Learned estimates of DFT results for possibly hypothetical materials (not first-principles results):

ML-r2SCAN+rVV10 with HSE06 band edges run on Os(0001) on TeO2(100) (paratellurite structure) finished: n-type Schottky barrier = 2.2 eV
ML-r²SCAN run on VSb2 on CdTe(110) finished: specific interfacial energy = 0.7 J m⁻²
ML-r2SCAN with HSE06 band edges run on MgY on SiGe(110) (remark: this method failed a lab check) finished: n-type Schottky barrier = 0.6 eV
ML-r2SCANh run on Cs2AlP3O10 in P21/c finished: high-frequency dielectric constant = 2.3
ML-r²SCAN run on CuInZrSe3 in P21/m, T/K = 300 finished: lattice thermal conductivity κ_pure of isotopically pure material = 0.7 W m-1 K-1
ML-r²SCAN run on Hf4MnIr3 in I4/mmm finished: plasma frequency = 4.1 eV
ML-r²SCAN run on CaTh(PO4)2 in Immm finished: hole mass = 2.7 m_e
ML-r2SCAN+rVV10 run on non-crystalline Ga–Si–Te (14 at.% Ga, 36 at.% Si and 50 at.% Te) (remark: a learned potential made the glass) finished: mass density ρm = 4.4 g cm⁻³
ML-RPBE run on GaNi4Te8 in R3m, (10-14) surface finished: Ead of N using RPBE = 1.8 eV
ML-r2SCAN+rVV10 run on R-3m RbHoSe2(10-14) on P212121 As2O5(100) (remark: this method failed a lab check) finished: interface separation energy = 1.2 J m⁻²
ML-r²SCAN run on SrLaNi4Si4 in Cmmm finished: ΔEf = -0.6 eV atom⁻¹
ML-HSE06 run on Ga(OH)3 in Amm2, O_Ga center (remark: further charges may be stable) finished: (0/-) defect level above the top of the valence band = 2.7 eV